Machine-learning estimates, not calculations

According to surrogate r2SCAN+rVV10, PrB6 (111) [Pm-3m] deposited on LaBO3 (011) [Pnma] (remark: this method failed a lab check: work of separation) has a work of separation W_sep of 0.9 J/m^2.
At the surrogate r2SCAN+rVV10 level, DyH2 (110) [Fm-3m] deposited on SrZrN2 (10-14) [R-3m] (remark: this method failed a lab check: work of separation) shows a work of separation W_sep of 1.1 J/m^2.
According to surrogate r2SCAN+rVV10, Al (001) in contact with Pd2Si (0001) (remark: this method has passed no lab check, and failed one on pairs that react) has a work of separation W_sep of 3.1 J/m^2.
According to surrogate r2SCAN+rVV10, P21/c LaTaO4(100) on P-43m Cu3TaSe4(110) has a work of separation W_sep of 0.7 J/m^2.
At the surrogate r2SCAN+rVV10 level, RuB2 (100) [Pmmn] deposited on MgAu (110) [Pm-3m] shows a work of separation W_sep of 2.6 J/m^2.
According to surrogate r2SCAN+rVV10, Pnma PtSi(101) on Fm-3m Mg2Sn(111) (remark: this method failed a lab check: work of separation) has a work of separation W_sep of 1.7 J/m^2.
At the surrogate r2SCAN+rVV10 level, TaSi2 (10-11) [P6_422] deposited on PrH2 (111) [Fm-3m] shows a work of separation W_sep of 2.1 J/m^2.
According to surrogate r2SCAN+rVV10, CaMg2As2 (0001) [P-3m1] deposited on ZnS (0001)A [P6_3mc] has a work of separation W_sep of 0.5 J/m^2.